Compound, Space group, Method, Result
bismuth chromite (BiCrO3), "Pnma, orthorhombic", ML-r2SCAN+U, phonon contribution to the Helmholtz free energy (T = 200 K) 43.9 meV per atom
PtNb2Sc, "P63/mmc, hexagonal", ML-r²SCAN, reflectance (λ = 450 nm) 57.8 %
Hf2ZrAl2InCo2, Pmm2, ML-r²SCAN, ε1 at 633 nm 6.9
Au3Ag, "Pm-3m, cubic", ML-r²SCAN, mass per unit volume 16.7 g/cc
YPt6Mn, "P4/mmm, tetragonal", ML-r²SCAN, average interband ε₂ between 800 and 2500 nm 34.2
ZnLa5Se4, "I4/mmm, tetragonal", ML-r2SCAN+rVV10, elastic anisotropy (universal index) 2.35
Co12EuB6, "P-3, trigonal", ML-r²SCAN, mass per unit volume 8.19 g/cc
V(110) on RhSi(001) (FeSi structure), -, ML-r2SCAN+rVV10, interfacial spacing d 1.88 Å
CrWF6, R-3, ML-r2SCAN+U, valence-band density-of-states effective mass 13.2 m_0
PdIr2Nb3, "P4/mmm, tetragonal", ML-r²SCAN, reflectance (λ = 650 nm) 58.3 %
Zr6TiAl5, Immm, ML-r²SCAN, dip position in the reflection spectrum 485 nm
BiHf3Te, "P21/m, monoclinic", ML-r2SCAN+rVV10, ε2 at 2 eV excluding the intraband (Drude) term 16.7
indium sulfide bromide (InSBr), "R3m, rhombohedral", "ML-HSE06+D3, of the electrons alone, at long wavelengths", double refraction 0.233
Pd9Co16Ga12Zn5Y12, "P3m1, trigonal", ML-r²SCAN, ρ0λ product 29.3 ×10⁻¹⁶ Ω m²
N14H8Cl6, "P-1, triclinic", ML-r2SCAN+rVV10 shifted to the HSE06 gap, reciprocal dispersive power 23.0
Nb6As3PtRh5, "P4/mmm, tetragonal", ML-r²SCAN, reflectance (λ = 550 nm) 58.0 %